# Properties predicted by machine learning for materials that may not exist

[ML-r2SCAN+rVV10] Cd3O2Se (Cc, #9): average lattice thermal conductivity κL at room temperature without isotope scattering (Boltzmann transport equation, r2SCAN) = 2.4 W/m-K
[ML-r2SCAN+rVV10] H23C14N3O5 (P2_1, #4): shear elastic modulus = 6 GPa